Estimated by a model fitted to DFT

Formula	Space group	System	Functional	Remark	Result
sapphire (Al2O3)	-	As on Al's site next to Nb on Al's site	ML-HSE06	shallow levels aren't counted	+2/+1 level, VBM-referenced 3.76 eV
α-quartz GeO2	P3121	F on O's site next to Sr on Ge's site	ML-predicted HSE06	shallow levels aren't counted	+2/+1 level, VBM-referenced 0.53 eV
Si	Fd-3m	migration of interstitial Ag, diamond-cubic, charge +2	estimated HSE06	-	migration barrier 0.67 eV
zinc-blende AlAs	-	complex of In substituting for Al and a Na interstitial	ML-HSE06	-	fixed-charge binding energy for In_Al(0) + Na_i(+1) → In_Al–Na_i(+1) 0.09 eV
wurtzite AlN	P63mc	Se in place of one N atom next to an extra, interstitial Cr atom	ML-estimated HSE06	shallow levels aren't counted	+2/+1 level relative to the VBM 3.07 eV
4H-SiC	-	gallium on the carbon site beside beryllium replacing a silicon atom	surrogate HSE06	-	charge-conserving binding energy for Be_Si(-1) + Ga_C(0) → Be_Si–Ga_C(-1) 2.12 eV
monoclinic HfO2	-	substitutional Li on the Hf site immediately neighbouring the W_Hf substitutional defect	estimated HSE06	shallow levels aren't counted	E(+1/-1) − E_VBM 1.23 eV
diamond	-	Al at a C site next to a Cl atom at an interstitial site	ML-predicted HSE06	shallow levels aren't counted	thermodynamic charge transition level (0/-1) from the valence band 4.22 eV
W	-	Ge on the W site paired with a W vacancy, bcc	ML-r2SCAN	-	diffusion barrier 2.19 eV
MgO	Fm-3m	As_O–V_O pair, q = -1, rock-salt	ML-HSE06	-	migration barrier 4.84 eV
monoclinic ZrO2	-	nearest-neighbor pair of silicon at a zirconium site and sulfur at an oxygen site	ML-estimated HSE06	shallow levels aren't counted	transition level below conduction band (0/-2) 0.03 eV
zinc-blende GaAs	F-43m	Y on Ga's site next to a vacancy of Ga	ML-HSE06	-	complex binding energy, Y_Ga(0) + v_Ga(-1) → Y_Ga–v_Ga(-1) 0.41 eV
cubic Y2O3	Ia-3	nearest-neighbor pair of Ta in place of one Y atom and a Si_Y substitution	estimated HSE06	-	fixed-charge binding energy (q = +1) 1 eV
hexagonal La2O3	P-3m1	Hf atom occupying a La site next to Hf on the La site	ML-HSE06	shallow levels aren't counted	thermodynamic charge transition level (+2/0) from the valence band 4.78 eV
α-GaN	-	As on N's site next to Y on Ga's site	surrogate HSE06	shallow levels aren't counted	ε(+4/+2) referenced to the valence band edge 0.02 eV
zinc-blende InP	F-43m	1NN complex of F occupying one P site with substitutional Sc on the In site	ML-HSE06	-	binding energy associated with F_P(0) + Sc_In(0) → F_P–Sc_In(0) 0.53 eV
bixbyite In2O3	-	Ca_In-N_O complex	ML-estimated HSE06	shallow levels aren't counted	+4/+3 level, VBM-referenced 0.89 eV
hafnon (HfSiO4)	-	nearest-neighbor pair of chlorine at an oxygen site and arsenic on the oxygen site	estimated HSE06	-	pair binding energy at total charge +4 -0.33 eV
zincite (ZnO)	-	P on the Zn sublattice and a single Zn interstitial on neighbouring sites	ML-predicted HSE06	shallow levels aren't counted	+5/+3 thermodynamic level (from VBM) 0.84 eV
Hf0.5Zr0.5O2 in hafnia's polar orthorhombic form, with Hf and Zr in alternate (001) planes	-	Se on O's site next to Y on Hf's site	ML-HSE06	-	binding energy for Se_O(+6) + Y_Hf(-1) → Se_O–Y_Hf(+5) 1.23 eV
zinc-blende ZnS	-	nearest-neighbour pair of interstitial S and substitutional La on the Zn site	ML-estimated HSE06	shallow levels aren't counted	transition level above valence band (+2/+1) 0.06 eV
alpha-quartz SiO2	P3221	nearest-neighbor pair of substitutional Hf on the Si sublattice and substitutional Ca on the Si sublattice	ML-predicted HSE06	-	binding energy (positive if they attract) (Ca_Si(+2) + Hf_Si(0) → Ca_Si–Hf_Si(+2)) 0.65 eV
SiGe, ordered as zinc blende (the real alloy is random)	-	Al on the Ge sublattice immediately neighbouring substitutional B on the Ge site	surrogate HSE06	-	binding energy with pair and constituents neutral -0.27 eV
2H-WSe2	-	Sr at a site normally held by W in the first coordination shell of H at an interstitial site	ML-predicted HSE06	-	complex binding energy for total charge 0 0.98 eV